Machine-learning estimates, not calculations

At the ML-estimated hybrid DFT (HSE06) level, the S_C–S_Si complex in 4H-SiC [P63mc] shows a binding energy of the complex (Fermi energy at the conduction band edge, positive if bound) of 1.82 eV.